Calculated results with some random noise added

Task: estimate the approximate HSE06 result for the (Sc_Hf–Y_Hf) defect complex in monoclinic HfO2 (P21/c).
Answer: binding energy (positive if they attract) (between neutral defects) 1.27 eV